Approximate values from a learned model for known or invented materials (not first-principles results):

Calculations on Ca₆Sn₃Ge₃Os₂ (I-42d, tetragonal) with ML-r2SCAN yield a bulk modulus of 58 GPa. Calculations on the Na(110)/PdCoO₂(01−11) interface with ML-r2SCAN+rVV10 (remark: this method failed a lab check) yield a work of separation of 1.91 J/m². With ML-r2SCAN+rVV10, we obtain for YAg₅Te₄ (P2/c, monoclinic) a bulk modulus of 49.3 GPa. With ML-r2SCAN+U, we obtain for V2(SO4)3 (R-3) a shear modulus of 41.2 GPa. Calculations on a stack with W oxide between amorphous SiO₂ and amorphous HfO₂ at a coverage of 10.9×10¹⁴ cations/cm² with ML-r2SCAN (remark: a learned potential made the glass; this method failed a lab check; the HfO2 is largely crystalline) yield a threshold shift of -0.222 V. With ML-r2SCAN+rVV10, we obtain for PbNd₂Sb₂S₈ (C2/c, monoclinic) (remark: without LO-TO splitting) a top optical phonon of 357 cm⁻¹. With ML-r2SCAN+rVV10, we obtain for a-Ba₀.₅₉B₀.₃₂Sc₀.₀₉Ox (remark: a learned potential made the glass) a density of 4.75 g/cm³. Calculations on Na₁₄Hf₂CuC₈N₂O₁₃ (C2/m, monoclinic) with ML-r2SCAN+rVV10 yield a shear modulus of 29.8 GPa. With ML-r2SCAN+rVV10, we obtain for Bi and Sn on each other's sites in Ta8SnBi (P4mm) (charge: 0) an energy to exchange two nearby atoms of 0.01 eV. With ML-r2SCAN+rVV10 with HSE06 band edges, we obtain for Kᵢ in KAlSb₄ (Pnma, orthorhombic) (growth conditions giving the lowest defect formation energy) (remark: further charges may be stable) a formation energy with Fermi level in mid gap of 1.69 eV. Calculations on an In₀.₁₈₇₅Al₀.₅Ga₀.₃₁₂₅P/InₓGa₁₋ₓSb (x = 0.25) heterostructure, strained to In₀.₉₆₂Ga₀.₀₃₈P (110) with ML-HSE06 with spin–orbit coupling (remark: this method failed a lab check) yield an electron barrier from the first layer into the second of 0.10 eV. With ML-r2SCAN on a learned potential's paths, we obtain for Nb migration by the vacancy mechanism in RbBaNbO4 (P21/c) (charge: 1, path: the easiest) a migration barrier of 1.90 eV. With ML-r2SCAN, we obtain for CuBiF₅ (Fdd2, orthorhombic) a bulk modulus of 51.4 GPa. With ML-r2SCAN+rVV10, we obtain for a-Ta₀.₇La₀.₂₅Si₀.₀₅Ox (remark: a learned potential made the glass) a formation energy of -3.24 eV/atom. With ML-r2SCAN+rVV10, we obtain for the Re(0001)/CaF₂(111) interface (remark: this method failed a lab check) a work of separation of 0.53 J/m². Calculations on a-In₀.₆₆Sn₀.₁₇Zn₀.₁₄Ga₀.₀₃Ox with ML-r2SCAN+rVV10 (remark: a learned potential made the glass) yield a Young's modulus of 111 GPa. Calculations on MgBeMnSiO6 (Cmce) with ML-HSE06 yield a predicted band gap of 3.30 eV. Calculations on YLiO₂ (R-3m, rhombohedral) with ML-r2SCAN (remark: without LO-TO splitting) yield a top optical phonon of 559 cm⁻¹. With ML-r2SCAN+rVV10 with HSE06 band edges, we obtain for InGaSb₂(100) [P-4m2] [zincblende (110)]/Tm₂O₂S(0001) [P-3m1], coincidence cell 3 (remark: 4f levels left out) a valence offset (film less substrate) of 2.01 eV. Calculations on a-W–Se–S (37 at.% W, 6 at.% Se and 57 at.% S) with ML-r2SCAN with HSE06's shift (remark: a learned potential made the glass; this method failed a lab check) yield a predicted Tauc gap of 2.26 eV. Calculations on Li_Zn in Zn₂GeSiN₄ (I-4, tetragonal) with ML-r2SCAN with HSE06 band edges (remark: further charges may be stable) yield a transition level above valence band (0/-1) of 0.68 eV. Calculations on a KTaO₃/PbSnO₃ heterostructure, strained to SrTiO₃ (001) with an ML model of a dielectric-dependent hybrid with spin–orbit coupling (remark: this method failed a lab check) yield a hole barrier from the first layer into the second of -0.75 eV. With ML-r2SCAN+rVV10 with HSE06 band edges, we obtain for KCl(100) [Fm-3m]/CaIn₂P₂(0001) [P6₃/mmc] a valence offset (film less substrate) of -4.47 eV. With ML-r2SCAN with HSE06 band edges, we obtain for Cd₂SeTe(110) with a PtIn₂ overlayer (remark: this method failed a lab check) an electron barrier of 0.01 eV. With ML-r2SCAN, we obtain for ErV₄Al₈ (I4/mmm, tetragonal) a shear modulus of 91 GPa. With ML-r2SCAN, we obtain for Y₄ZrIn₅ (P4/mmm, tetragonal) a plasma frequency of 3.34 eV. Calculations on bilayer NbS3 with ML-r2SCAN+rVV10 (remark: this method failed a lab check) yield a work of separation of 0.337 J/m². With ML-r2SCAN, we obtain for the (10-3) surface of Mg2As2O7 (C2) an ionization potential of 7.80 eV. With ML-r2SCAN, we obtain for ZnInCu₂Ni₅Pt₅(114) (Pmmm, orthorhombic) a surface energy of 1.61 J/m². With ML-r2SCAN, we obtain for LiGaO₂ (I4₁/amd, tetragonal) (remark: without LO-TO splitting) a top optical phonon of 590 cm⁻¹. With ML-r2SCAN+rVV10 with HSE06 band edges, we obtain for a TaN(100) contact to single-layer SnSe₂ (remark: this method failed a lab check) an electron barrier of 0.06 eV. With ML-r2SCAN, we obtain for YMg₅Pt₂ (Immm, orthorhombic) a plasma frequency of 5.15 eV.